Surrogate-model predictions

* Pmmn Cu3Sn(100)/Pm-3m CoAl(111): ML-estimated r2SCAN+rVV10 ideal work of separation 3.4 J m⁻²
* I41/amd TiO2(112) on F-43m CuBr(110): ML-estimated r2SCAN+rVV10 ideal work of separation 0.2 J m⁻²